Rough figures, taken from calculations and perturbed at random

* β-Ga2O3 in C2/m, Si on Ga's site next to interstitial H: approximate DFT-HSE06 binding energy (positive if they attract) (Si_Ga(+1) + H_i(+1) → Si_Ga–H_i(+2)) -0.52 eV
* cubic In2O3, O_i-Ti_In pair: approximate DFT-HSE06 transition level below conduction band (+1/-1) 0.3 eV
* ZnGaInO4 in No. 10, V_Zn-V_Zn pair, an ordered alloy: approximate DFT-HSE06 (remark: v_Zn–v_Zn can rearrange into a lower defect) transition level above valence band (-1/-3) 1.93 eV
* ZnO, Sn_Zn-Ag_Zn pair: approximate DFT-HSE06 binding energy (positive if they attract) (Ag_Zn(0) + Sn_Zn(+2) → Ag_Zn–Sn_Zn(+2)) 0.38 eV
* HfO2 in No. 29, Ti_Hf-Sr_Hf pair: approximate DFT-HSE06 transition level above valence band (-3/-4) 5.66 eV
* Si, O_i-N_Si pair: approximate DFT-HSE06 transition level above valence band (0/-1) 0.7 eV
* 2H-MoS2, O_S-F_S pair: approximate DFT-HSE06 binding energy (positive if they attract) (between neutral defects) 0.66 eV
* MgO, Ti_Mg-Sc_Mg pair: approximate DFT-HSE06 binding energy (positive if they attract) (Sc_Mg(+1) + Ti_Mg(+2) → Sc_Mg–Ti_Mg(+3)) -1.15 eV
* GaAs, H_i-Sn_Ga pair: approximate DFT-HSE06 binding energy (positive if they attract) (Fermi level at the conduction band's bottom) 0.54 eV
* β-Si3N4, Ti_Si-C_Si pair: approximate DFT-HSE06 transition level above valence band (0/-1) 3.85 eV
* wurtzite GaN in P63mc, Mn on Ga's site next to interstitial H: approximate DFT-HSE06 binding energy (positive if they attract) (Mn_Ga(0) + H_i(+1) → Mn_Ga–H_i(+1)) 0.34 eV
* anatase TiO2 in No. 141, Nb_Ti-Mg_Ti pair: approximate DFT-HSE06 (remark: the host may rearrange around Mg_Ti–Nb_Ti(+2); the host may rearrange around Mg_Ti–Nb_Ti(+1)) transition level above valence band (+2/+1) 0.82 eV